Surrogate-model predictions for real and hypothetical materials.

Calculations on Ho on Ga's site in Ga2S3 [Pbcn] (in the growth that favours it most) with ML-r2SCAN with HSE06 band edges (remark: further charges may be stable) yield a formation energy with Fermi level in mid gap of 1.27 eV.
Calculations on the H interstitial (H_i) in BaAgB3O6 [C222_1] with an ML model of the study of a defect (r2SCAN, against HSE06's band edges) (remark: further charges may be stable) yield a defect's formation energy in mid-gap, under the growth that favours it of 1.68 eV.
With ML-r2SCAN with HSE06 band edges, we obtain for a Sc atom occupying a Si lattice site (Sc_Si) in Mg2SiO4 [Cmc2_1] (defect formation energy minimized over growth conditions) (remark: further charges may be stable) a formation energy with Fermi level in mid gap of -0.66 eV.
With ML-r2SCAN+rVV10 with HSE06 band edges, we obtain for a vanadium atom occupying a Cd lattice site in Mg2Cd3Se5 [I-4m2] (defect formation energy minimized over growth conditions) (remark: further charges may be stable) a formation energy with Fermi level in mid gap of 0.84 eV.
Calculations on interstitial O in MgGe2Pd7O19 [Immm] with an ML model of the study of a defect (r2SCAN, against HSE06's band edges) (remark: further charges may be stable) yield a defect's formation energy in mid-gap, under the growth that favours it of 2.72 eV.
Calculations on Zn on O's site in ZnBeO2 [Pmn21] (in the growth that favours it most) with ML-r2SCAN+rVV10 with HSE06 band edges (remark: further charges may be stable) yield a formation energy with Fermi level in mid gap of 3.40 eV.
Calculations on C on Si's site in SiO2 [P3221] (in the growth that favours it most) with ML-r2SCAN with HSE06 band edges (remark: further charges may be stable) yield a formation energy with Fermi level in mid gap of 2.25 eV.
With ML-r2SCAN+rVV10 with HSE06 band edges, we obtain for I on Te's site in MgCdTeS [R3m] (in the growth that favours it most) (remark: further charges may be stable) a formation energy with Fermi level in mid gap of 0.42 eV.
Calculations on a Ho atom occupying a Ba lattice site (Ho_Ba) in Ba4Sn3O10 [I4/mmm] (defect formation energy minimized over growth conditions) with ML-r2SCAN with HSE06 band edges (remark: further charges may be stable) yield a formation energy with Fermi level in mid gap of 0.15 eV.
With ML-r2SCAN+rVV10 with HSE06 band edges, we obtain for a La atom occupying a Ba lattice site (La_Ba) in BaAgTeF [P4/nmm] (defect formation energy minimized over growth conditions) (remark: further charges may be stable) a formation energy with Fermi level in mid gap of 0.81 eV.
With an ML model of the study of a defect (r2SCAN, against HSE06's band edges, with one trapped carrier's self-interaction removed), we obtain for the H interstitial (H_i) in Ba2ZrO4 [I4/mmm] (remark: further charges may be stable) a defect's formation energy in mid-gap, under the growth that favours it of 0.64 eV.
Calculations on N on O's site in DyOF [R-3m] (in the growth that favours it most) with ML-r2SCAN with HSE06 band edges (remark: further charges may be stable) yield a formation energy with Fermi level in mid gap of 1.33 eV.
With ML-r2SCAN+rVV10 with HSE06 band edges, we obtain for a H atom occupying a S lattice site (H_S) in Cd4Te3S [Pmn2_1] (defect formation energy minimized over growth conditions) (remark: further charges may be stable) a formation energy with Fermi level in mid gap of 1.41 eV.
With ML-r2SCAN with HSE06 band edges, we obtain for a Sr atom occupying a Mg lattice site (Sr_Mg) in MgSiP2 [I-42d] (defect formation energy minimized over growth conditions) (remark: further charges may be stable) a formation energy with Fermi level in mid gap of 1.69 eV.
With ML-r2SCAN+rVV10 with HSE06 band edges, we obtain for a La vacancy (V_La) in La8Ti3AuS18 [P3] (defect formation energy minimized over growth conditions) (remark: further charges may be stable) a formation energy with Fermi level in mid gap of 0.94 eV.
With an ML model of the study of a defect (r2SCAN, against HSE06's band edges), we obtain for an I atom occupying a N lattice site (I_N) in MoN2 [P-6m2] (remark: further charges may be stable) a defect's formation energy in mid-gap, under the growth that favours it of 8.67 eV.
With ML-r2SCAN with HSE06 band edges, we obtain for an O atom occupying a P lattice site (O_P) in IrPTe [Pbca] (defect formation energy minimized over growth conditions) (remark: further charges may be stable) a formation energy with Fermi level in mid gap of 2.65 eV.
With an ML model of the study of a defect (r2SCAN, against HSE06's band edges, with one trapped carrier's self-interaction removed), we obtain for interstitial C in Ba3SnRuO7 [Cmcm] (remark: further charges may be stable) a defect's formation energy in mid-gap, under the growth that favours it of 4.11 eV.
With ML-r2SCAN with HSE06 band edges, we obtain for an In vacancy (V_In) in ScInO3 [Pnma] (defect formation energy minimized over growth conditions) (remark: further charges may be stable) a formation energy with Fermi level in mid gap of 2.30 eV.
With ML-r2SCAN+rVV10 with HSE06 band edges, we obtain for the H interstitial (H_i) in beta-ThCl4 (defect formation energy minimized over growth conditions) (remark: further charges may be stable) a formation energy with Fermi level in mid gap of 1.71 eV.
Calculations on a Na atom occupying a Cd lattice site (Na_Cd) in CdBeTe2 [I-42d] (defect formation energy minimized over growth conditions) with ML-r2SCAN with HSE06 band edges (remark: further charges may be stable) yield a formation energy with Fermi level in mid gap of 0.01 eV.
With ML-r2SCAN with HSE06 band edges, we obtain for a Se vacancy (V_Se) in Ag2CdSiSe2Te2 [C2] (defect formation energy minimized over growth conditions) (remark: further charges may be stable) a formation energy with Fermi level in mid gap of 1.47 eV.
Calculations on the K interstitial (K_i) in alpha-Mg2GeO4 with an ML model of the study of a defect (r2SCAN, against HSE06's band edges) (remark: further charges may be stable) yield a defect's formation energy in mid-gap, under the growth that favours it of 4.38 eV.
Calculations on a Mg atom occupying an Al lattice site (Mg_Al) in LaAlO3 [Cmcm] (defect formation energy minimized over growth conditions) with ML-r2SCAN with HSE06 band edges (remark: further charges may be stable) yield a formation energy with Fermi level in mid gap of 0.27 eV.